Estimated by a model fitted to DFT

Within ML-estimated r²SCAN+rVV10, Ti2GaC(0001) covered by Pt5Se4(001) is found to have a work of separation per unit area of 3.63 J/m2.
PtSi(011) covered by LiTl(100) was studied in ML-estimated r²SCAN+rVV10, where its work of separation per unit area equals 1.91 J/m2.
Within ML-estimated r²SCAN+rVV10, the interface between Al(111) and Al2SiO5(101) (andalusite type) (remark: this method failed a lab check: a work of adhesion's change between two substrates) is found to have an interface separation energy of 0.89 J/m2.
Ca(111) on CoSi2(111) (fluorite structure) was studied in ML-estimated r²SCAN+rVV10 (remark: this method has passed no lab check, and failed one on pairs that react), where its interface separation energy equals 2.88 J/m2.
TiAl3(112) covered by NdGa2(10-11) was studied in ML-estimated r²SCAN+rVV10, where its work of separation per unit area equals 2.31 J/m2.
Within ML-estimated r²SCAN+rVV10, Cu2CdSnS4(001) covered by AlAs(110) is found to have a work of separation per unit area of 0.51 J/m2.
Within ML-estimated r²SCAN+rVV10, ZrS3(001) covered by YSb(100) (remark: this method failed a lab check: work of separation) is found to have a work of separation per unit area of 0.38 J/m2.
Within ML-estimated r²SCAN+rVV10, Pnnm CuSe2(001) on Im-3m Fe(100) is found to have a work of separation per unit area of 2.51 J/m2.
TlInTe2(110) covered by MgB2(10-10) was studied in ML-estimated r²SCAN+rVV10 (remark: this method failed a lab check: work of separation), where its work of separation per unit area equals 1.5 J/m2.
Pnma LaLuO3(100) on I4/mcm KN3(112) was studied in ML-estimated r²SCAN+rVV10, where its work of separation per unit area equals 0.86 J/m2.
NaCl(110) covered by BaTi2O5(10-1) was studied in ML-estimated r²SCAN+rVV10, where its work of separation per unit area equals 0.85 J/m2.
Within ML-estimated r²SCAN+rVV10, hexagonal Co(0001) covered by TaB(001) is found to have a work of separation per unit area of 4.3 J/m2.